ML-r²SCAN predicts that orthorhombic Ca5MgAl6 (space group Immm) has an unscreened plasma frequency of 4.35 eV.
ML-HSE06 + spin-orbit coupling gives the Hg0.375Mg0.625Se0.0625Te0.9375–CdMgTe (Cd content 68.75%) heterointerface on a (001) CdS0.375Te0.625 substrate (remark: this method failed a lab check) a conduction band offset Ec(Cd0.6875Mg0.3125Te) − Ec(Hg0.375Mg0.625Se0.0625Te0.9375) of 0.34 eV.
ML-r2SCAN+rVV10 gives a (010)-oriented surface of orthorhombic CoRhBi3 (space group Cmmm) an E_vac − EF of 3.94 eV.
ML-r2SCAN+rVV10 with HSE06 band edges gives a Se antisite on the Hg site in orthorhombic HgCd3Se4 (space group Pmn2_1) (remark: further charges may be stable) a charge-state transition level (+/0) referenced to the VBM of 0.32 eV.
ML-HSE06 + spin-orbit coupling predicts that Si0.8125Ge0.1875/ZnSe0.6875Te0.3125 on Ge(110) (remark: this method failed a lab check) has a conduction band offset Ec(ZnSe0.6875Te0.3125) − Ec(Si0.8125Ge0.1875) of 0.42 eV.
ML-r²SCAN predicts that cubic AlCrTe3P3PdRh3 (space group F-43m) has a predicted band gap of 0.00 eV.
ML-r2SCAN+rVV10 gives the (01-11) surface of Na6Y2O (space group R-3) an E_surf of 0.34 J/m².
ML-r²SCAN predicts that a (111)-oriented surface of orthorhombic Ca2TaO3N (space group Cmcm) has an E_surf of 1.22 J/m².
ML-r2SCAN+rVV10 gives the (011) surface of PbIn2Te2Se2 (space group Cccm) an E_vac − E_VBM of 5.89 eV.
ML-HSE gives a vacant P site in tetragonal Hg2GeSiP4 (space group I-4) (remark: further charges may be stable) a charge-state transition level (+/0) referenced to the VBM of 0.54 eV.
ML-r2SCAN+rVV10 gives Fm-3m Pt(111) on P-3m1 Ho2O2Se(0001) (remark: this method failed a lab check) a W_sep of 1.56 J/m².
ML-r²SCAN gives tetragonal Al4RuSn (space group P4/mmm) a formation energy from the elements of -0.22 eV/atom.